These calculated values have been blurred a little, so none is exact

Task: estimate the approximate HSE06 result for the (S_O–Kᵢ) defect complex in alpha-quartz SiO₂ (space group P3₂21, #154) (remark: the host may rearrange around S_O–K_i(-1); the host may rearrange around K_i(-1)).
Answer: complex binding energy (> 0 is attractive) for S_O⁰ + Kᵢ⁻ -> (S_O–Kᵢ)⁻ 0.79 eV

Q: What does approximate HSE06 give for the (Ca_Hf–N_O) defect complex in baddeleyite-type HfO₂?
A: The E(3+/2+) - E_VBM is 0.77 eV.

Task: estimate the approximate HSE06 result for the (C_O–Hᵢ) defect complex in monoclinic HfZrO₄ (space group Pc, #7) (ordered mixed crystal).
Answer: complex binding energy (> 0 is attractive) for C_O⁰ + Hᵢ⁺ -> (C_O–Hᵢ)⁺ 1.65 eV

Q: What does approximate HSE06 give for the (Nb_Zr–V_O) defect complex in monoclinic ZrO₂ (space group P2₁/c, #14)?
A: The complex binding energy (> 0 is attractive) for Nb_Zr⁰ + V_O⁺ -> (Nb_Zr–V_O)⁺ is 0.7 eV.

Q: What does approximate HSE06 give for the (Be_B–V_N) defect complex in hexagonal BN?
A: The complex binding energy (> 0 is attractive) for Be_B⁻ + V_N⁻ -> (Be_B–V_N)²⁻ is 0.57 eV.

Q: What does approximate r2SCAN give for interstitial Mn (Mnᵢ) diffusion in zinc-blende GaP (q = +2, unpaired electrons: 5)?
A: The migration barrier in all three dimensions is 0.99 eV.

Q: What does approximate HSE06 give for the Re_W defect in 2H-WS₂ (remark: the donor level of Re_W is probably too deep)?
A: The E(0/−) - E_VBM is 1.96 eV.

Task: estimate the approximate HSE06 result for the (Y_Ge–Y_Ge) defect complex in alpha-quartz GeO₂ (space group P3₁21, #152) (remark: Y_Ge can rearrange into a lower defect).
Answer: complex binding energy (> 0 is attractive) for Fermi energy at mid-gap 0.5 eV